At the ML-DFT (r2SCAN) level, amorphous tantalum niobium yttrium oxide (Nb/(Ta+Nb+Y) = 0.28, Y/(Ta+Nb+Y) = 0.1) (remark: a learned potential made the glass) shows a low-frequency dielectric constant of 19.8.

According to ML-DFT (r2SCAN), amorphous Hf64Sr22Sc14 oxynitride with 32% N (remark: a learned potential made the glass) has a low-frequency dielectric constant of 19.1.

According to ML-DFT (r2SCAN), amorphous AlLaYON (38.2 at.% Al, 2.6 at.% La, 2.6 at.% Y, 39.6 at.% O and 17 at.% N) (remark: a learned potential made the glass) has a low-frequency dielectric constant of 11.0.

According to ML-DFT (r2SCAN), amorphous SiN (atomic ratio Si:N = 66:34, mass density 2.608 g cm⁻³) (remark: a learned potential made the glass) has a low-frequency dielectric constant of 13.5.

At the ML-DFT (r2SCAN) level, amorphous scandium indium strontium oxide (In/(Sc+In+Sr) = 0.42, Sr/(Sc+In+Sr) = 0.13) (remark: a learned potential made the glass) shows a low-frequency dielectric constant of 17.2.

At the ML-DFT (r2SCAN) level, amorphous magnesium tantalum lanthanum oxide (Ta/(Mg+Ta+La) = 0.26, La/(Mg+Ta+La) = 0.13) (remark: a learned potential made the glass) shows a low-frequency dielectric constant of 15.9.

At the ML-DFT (r2SCAN) level, amorphous silicon yttrium niobium boron oxide (Y/(Si+Y+Nb+B) = 0.28, Nb/(Si+Y+Nb+B) = 0.25, B/(Si+Y+Nb+B) = 0.07) (remark: a learned potential made the glass) shows a low-frequency dielectric constant of 11.2.

According to ML-DFT (r2SCAN), amorphous Zr-H (21 at.% H, balance Zr, mass density 2.041 g cm⁻³) (remark: a learned potential made the glass) has a low-frequency dielectric constant of 16.4.